Formula & Functional & Remark & n-SBH [eV] \\
\hline
Ag(100) contact on Pb$_2$ZrTiO$_6$(100) [perovskite (110)] & ML-r2SCAN+rVV10 with HSE06 band edges & this method failed a lab check & 0.90 \\
VNi$_3$(112) contact on Se(10$\bar{1}$0) & ML-r2SCAN+rVV10 with HSE06 band edges & this method failed a lab check & 1.03 \\
P4/mmm CoPt(001) on R-3m AgScO2(01-12) & ML-r2SCAN+rVV10 with HSE06 band edges & this method failed a lab check & 1.20 \\
TiN(100) contact on GaSb(100), lattice match 2 & ML-r2SCAN+rVV10 with HSE06 band edges & this method failed a lab check & 0.60 \\
MoB(001) contact on AlInAs$_2$(100) [zincblende (110)] & ML-r2SCAN+rVV10 with HSE06 band edges & this method failed a lab check & 0.33 \\
Ti$_3$Se$_4$(10$\bar{1}$0) contact on MgCl$_2$(0001) & ML-r2SCAN+rVV10 with HSE06 band edges & this method failed a lab check & 1.22 \\
Cd(0001) contact on BeS(110), lattice match 3 & ML-r2SCAN+rVV10 with HSE06 band edges & this method failed a lab check & 1.06 \\
ZrTe(11$\bar{2}$0) contact on AlAs(110) & ML-r2SCAN+rVV10 with HSE06 band edges & this method failed a lab check & 0.80 \\